Machine-learning estimates, not calculations

At the ML-predicted HSE06 level, a complex of In in place of one Si atom and Mg substituting for Si in beta-Si3N4 (P63/m) shows a stabilization energy of the pair in In_Si(-1) + Mg_Si(-2) → In_Si–Mg_Si(-3) of -1.33 eV. According to ML-HSE06, a Cl interstitial paired with a Cr atom at an interstitial site in wurtzite GaN has a charge-conserving binding energy for Cl_i(0) + Cr_i(+1) → Cl_i–Cr_i(+1) of 1.13 eV. According to ML-HSE06, the C_Ge-Mn_Ge pair in diamond-cubic Ge has a binding energy associated with C_Ge(0) + Mn_Ge(0) → C_Ge–Mn_Ge(0) of 0.47 eV. According to estimated HSE06, the Be_Hf-Cu_Hf complex in monoclinic HfO2 has a pair binding energy (Be_Hf(-2) + Cu_Hf(-3) → Be_Hf–Cu_Hf(-5)) of -0.67 eV. According to surrogate HSE06, C on O's site next to interstitial N in hexagonal La2O3 has a binding energy associated with C_O(-2) + N_i(-1) → C_O–N_i(-3) of 0.03 eV. According to surrogate HSE06, the 1NN complex of a single Na interstitial with the N interstitial in 4H-SiC (P63mc) has a binding energy with the Fermi level at the conduction band's bottom of 1.36 eV. At the surrogate HSE06 level, the nearest-neighbour configuration of one Ga atom in place of a host Be atom and an extra Na atom between lattice sites in wurtzite BeO shows a reaction energy gain for Ga_Be(-1) + Na_i(-1) → Ga_Be–Na_i(-2) of 2.34 eV. At the ML-predicted HSE06 level, Lu on La's site next to interstitial F in rhombohedral LaAlO3 (R-3c) shows a binding energy (positive if they attract) (Fermi level at the valence band's top) of 0.28 eV. According to estimated HSE06, the nearest-neighbour configuration of In at a site normally held by W and a single Al atom replacing W in bulk 2H-WS2 has a reaction energy gain for Al_W(-1) + In_W(-1) → Al_W–In_W(-2) of -0.31 eV. At the ML-estimated HSE06 level, the Be_i defect and Sr substituting for Ca on neighbouring sites in cubic CaF2 shows a binding energy (attraction positive) for Sr_Ca(0) + Be_i(+2) → Sr_Ca–Be_i(+2) of 0.14 eV. At the ML-estimated HSE06 level, the 1NN complex of the Re-on-In substitution with the P-on-In substitution in zinc-blende InP shows an association energy for P_In(+2) + Re_In(+1) → P_In–Re_In(+3) of -0.35 eV. At the surrogate HSE06 level, an O_Si substitution paired with substitutional Si on the Hf sublattice in HfSiO4 (I41/amd) shows a binding energy when E_F lies at the conduction band's bottom of -1.29 eV. According to ML-HSE06, a single P atom replacing In next to the Be_Ga substitutional defect in crystalline InGaZnO4, with Ga and Zn ordered in rows has a complex binding energy with E_F at mid-gap of 0.77 eV. According to ML-HSE06, the Te-on-As substitution with substitutional P on the As site as its nearest neighbour in zinc-blende GaAs (F-43m) has a binding energy (attraction positive) for P_As(0) + Te_As(+1) → P_As–Te_As(+1) of 0.01 eV. At the ML-estimated HSE06 level, B on Zr's site next to Ca on Zr's site in monoclinic ZrO2 (P21/c) shows a binding energy of the complex formed via B_Zr(-1) + Ca_Zr(-2) → B_Zr–Ca_Zr(-3) of 0.22 eV. According to ML-predicted HSE06, the Be_Mg substitutional defect adjacent to La substituting for Mg in MgO (Fm-3m) has a charge-neutral pair binding energy of 1.11 eV. According to ML-HSE06, a nearest-neighbor pair of interstitial F and a C_O substitution in wurtzite ZnO has a binding energy of the complex formed via C_O(+2) + F_i(+1) → C_O–F_i(+3) of 3.74 eV. At the surrogate HSE06 level, the nearest-neighbour configuration of the Sr_Ga substitutional defect and one In atom in place of a host Ga atom in beta-Ga2O3 (C2/m) shows a binding energy (attraction positive) for In_Ga(0) + Sr_Ga(0) → In_Ga–Sr_Ga(0) of 0 eV. According to ML-HSE06, interstitial H and a single Li interstitial side by side in diamond cubic Si (Fd-3m) has an equilibrium binding energy at the valence band's top of -0.31 eV. According to ML-HSE06, the first-neighbour pair formed by the Hf-on-Si substitution and the V_Si defect in zinc-blende SiGe (F-43m) (an ordered alloy) has a binding energy in the neutral charge state of 0.42 eV. At the ML-HSE06 level, Mn substituting for Al paired with a H_i interstitial in theta-Al2O3 shows a binding energy (attraction positive) for Mn_Al(-1) + H_i(+1) → Mn_Al–H_i(0) of 0.98 eV. At the ML-HSE06 level, N on O's site next to a vacancy of Si in α-quartz SiO2 shows a pair binding energy at total charge -5 of -2.43 eV. At the ML-estimated HSE06 level, substitutional Ge on the Zr sublattice next to an extra, interstitial C atom in zircon-type ZrSiO4 shows a fixed-charge binding energy for Ge_Zr(-2) + C_i(0) → Ge_Zr–C_i(-2) of 1.85 eV. At the surrogate HSE06 level, the N_i-Ni_i complex in bixbyite In2O3 shows a reaction energy gain for N_i(+1) + Ni_i(+2) → N_i–Ni_i(+3) of -0.41 eV. According to ML-HSE06, a single N atom replacing Sb paired with Sc at a site normally held by Ga at nearest-neighbour distance in zinc-blende GaSb has a binding energy, neutral complex from neutral partners of 0.59 eV. At the ML-predicted HSE06 level, La substituting for Zr next to the Cr interstitial in Hf0.5Zr0.5O2 in hafnia's polar orthorhombic form, with Hf and Zr in alternate (001) planes shows a binding energy (attraction positive) for La_Zr(-1) + Cr_i(+2) → La_Zr–Cr_i(+1) of 0.64 eV. According to ML-HSE06, Mg on Al's site next to interstitial Be in wurtzite AlN has a Fermi-level-dependent binding energy at mid-gap of 1.62 eV. At the ML-estimated HSE06 level, a H atom at an interstitial site beside Ni replacing a Sn atom in rutile SnO2 shows a binding energy with pair and constituents neutral of 2.56 eV. According to surrogate HSE06, a complex of a Be atom occupying a B site and Nb in place of one B atom in zinc-blende BAs has a binding energy of the 0 complex of 0.59 eV. At the surrogate HSE06 level, the first-neighbour pair formed by Se at a site normally held by O and Cu occupying one Sc site in C-type Sc2O3 shows a binding energy for E_F pinned at mid-gap of 1.42 eV. According to estimated HSE06, N on the O sublattice and a single F interstitial side by side in α-quartz GeO2 has a binding energy of the complex formed via N_O(0) + F_i(0) → N_O–F_i(0) of 2.05 eV. At the estimated HSE06 level, the nearest-neighbour configuration of substitutional Te on the O site and Sc occupying one Ce site in ceria (CeO2) (Fm-3m) shows a binding energy (positive if they attract) (Sc_Ce(-1) + Te_O(+6) → Sc_Ce–Te_O(+5)) of 2.34 eV.